Properties predicted by machine learning for real and hypothetical materials

ML-DFT (r2SCAN) run on Na2Pd2PbF12 (space group Pmma, orthorhombic), for T = 300 K finished: Γ_4ph as a percentage of Γ_total for heat-carrying phonons = 17
ML-DFT (r2SCAN) run on V5Mo6Ru2Rh3 (space group Immm) finished: imaginary part of the dielectric constant at a wavelength of 633 nm = 41